# Predictions of a model fitted to DFT for possibly hypothetical materials (not first-principles results)

Calculations on monoclinic Cu6Sn5 (001) covered by tetragonal Zr5Te4 (110), fit 4 with ML-r2SCAN+rVV10 yield a work function of Zr5Te4 minus that of Cu6Sn5 of -0.9 eV.
With ML-r2SCAN+rVV10, we obtain for hexagonal NbN (10-10) covered by hexagonal Mg (0001), fit 3 a work function of Mg minus that of NbN of -1.7 eV.
Calculations on tetragonal YSi2 (001) covered by TaN (11-20) [P-62m], fit 3 with ML-r2SCAN+rVV10 yield a work function of TaN minus that of YSi2 of 1.4 eV.
With ML-r2SCAN+rVV10, we obtain for cubic TaN (100) covered by monoclinic Ta2Te3 (20-1), fit 2 a work function of Ta2Te3 minus that of TaN of 1.7 eV.
Calculations on hexagonal FeSn (0001) covered by orthorhombic Cu2SnTe3 (010) with ML-r2SCAN+rVV10 yield a work function of Cu2SnTe3 minus that of FeSn of -0.1 eV.
With ML-r2SCAN+rVV10, we obtain for hexagonal AuSn (0001) covered by cubic TiN (100) a work function of TiN minus that of AuSn of -1.8 eV.
With ML-r2SCAN+rVV10, we obtain for P21/c MoO2(10-1) on Pm-3m Po(110) a work function of MoO2 minus that of Po of 0.6 eV.
With ML-r2SCAN+rVV10, we obtain for rhombohedral PdCoO2 (01-12) covered by cubic FeRh (110) a work function of FeRh minus that of PdCoO2 of -0.1 eV.